Machine-learning estimates, not calculations

Formula, Method, Remark, Result
TeO2(100) (P41212) covered by ZrH2(101) (I4/mmm), ML-predicted r2SCAN+rVV10, this method failed a lab check: work of separation, work per unit area to separate the interface into two free surfaces 1.81 J/m²
NaBr(100) (Fm-3m) covered by KBr(100) (Fm-3m), ML-predicted r2SCAN+rVV10, -, work per unit area to separate the interface into two free surfaces 0.18 J/m²
P213 CoSi(110) on R-3m KSmS2(10-14), ML-predicted r2SCAN+rVV10, this method failed a lab check: work of separation, work per unit area to separate the interface into two free surfaces 0.81 J/m²
Pm-3m SmRh(111) on I4/mmm TiAl3(101), ML-predicted r2SCAN+rVV10, -, work per unit area to separate the interface into two free surfaces 3.73 J/m²
YSi2(101) (I41/amd) covered by TiW(111) (Fd-3m) [bcc (111)], ML-predicted r2SCAN+rVV10, -, work per unit area to separate the interface into two free surfaces 4.36 J/m²
Sc(0001) coating on wurtzite-structured BeO(10−10), ML-predicted r2SCAN+rVV10, this method failed a lab check: a work of adhesion's change between two substrates, reversible work per unit area to separate the interface into two free surfaces 1.01 J/m²
Fd-3m TiW(110) [bcc (110)] on Pm-3m AuZn(110), ML-predicted r2SCAN+rVV10, -, work per unit area to separate the interface into two free surfaces 3.9 J/m²
Pm-3m TbHg(110) on Fm-3m HfB12(110), ML-predicted r2SCAN+rVV10, -, work per unit area to separate the interface into two free surfaces 3.45 J/m²
Nb(111) (Im-3m) covered by TiAl(110) (P4/mmm), ML-predicted r2SCAN+rVV10, -, work per unit area to separate the interface into two free surfaces 3.39 J/m²
Ni3B(010) (Pnma) covered by V6C5(0001) (P3112), ML-predicted r2SCAN+rVV10, -, work per unit area to separate the interface into two free surfaces 5.68 J/m²
Fd-3m LaMg2(111) on Fm-3m Ac(111), ML-predicted r2SCAN+rVV10, -, work per unit area to separate the interface into two free surfaces 1.57 J/m²
Al(111) (Fm-3m) covered by TiIr3(111) (Pm-3m), ML-predicted r2SCAN+rVV10, -, work per unit area to separate the interface into two free surfaces 5.26 J/m²
SrHBr(001) (P4/nmm) covered by RuB2(110) (Pmmn), ML-predicted r2SCAN+rVV10, this method failed a lab check: work of separation, work per unit area to separate the interface into two free surfaces 0.36 J/m²
PdCoO2(01-12) (R-3m) covered by Ag(110) (Fm-3m), ML-predicted r2SCAN+rVV10, -, work per unit area to separate the interface into two free surfaces 1.56 J/m²
La2O3(0001) (P-3m1) covered by RhSi(100) (P213), ML-predicted r2SCAN+rVV10, this method failed a lab check: work of separation, work per unit area to separate the interface into two free surfaces 1.32 J/m²
SrSn(010) (Cmcm) covered by Al(111) (Fm-3m), ML-predicted r2SCAN+rVV10, -, work per unit area to separate the interface into two free surfaces 0.93 J/m²
CoF2(100) (P42/mnm) covered by La2O3(110) (Ia-3), ML-predicted r2SCAN+rVV10, -, work per unit area to separate the interface into two free surfaces 1.26 J/m²
VN(100) (Fm-3m) covered by Ni3Se2(10-11) (R32), ML-predicted r2SCAN+rVV10, -, work per unit area to separate the interface into two free surfaces 1.13 J/m²
Pnma Ru2Si(001) on Pm-3n Nb3Sn(100), ML-predicted r2SCAN+rVV10, -, work per unit area to separate the interface into two free surfaces 4.56 J/m²
GaN(10-10) (P63mc) covered by Nb5Si3(100) (I4/mcm), ML-predicted r2SCAN+rVV10, this method failed a lab check: work of separation, work per unit area to separate the interface into two free surfaces 2.66 J/m²
ZrMo2(100) (Fd-3m) covered by TaAs(001) (I41md), ML-predicted r2SCAN+rVV10, -, work per unit area to separate the interface into two free surfaces 4.67 J/m²
CdS(110) (F-43m) covered by SrMg(110) (Pm-3m), ML-predicted r2SCAN+rVV10, this method failed a lab check: work of separation, work per unit area to separate the interface into two free surfaces 1.68 J/m²
Ta5N6(10-10) (P63/mcm) covered by Ru(10-11) (P63/mmc), ML-predicted r2SCAN+rVV10, -, work per unit area to separate the interface into two free surfaces 5.04 J/m²
Ti3Al(10-10) (P63/mmc) covered by LaPt2(111) (Fd-3m), ML-predicted r2SCAN+rVV10, -, work per unit area to separate the interface into two free surfaces 3.37 J/m²